ML-r²SCAN+rVV10 predicts that C10H14InP8O2 [P-1] has a 12 component of the elastic stiffness tensor in Voigt notation of 9 GPa.
ML-r²SCAN gives Li2CsBS3 [Pnma] a 12 component of the elastic stiffness tensor in Voigt notation of 15 GPa.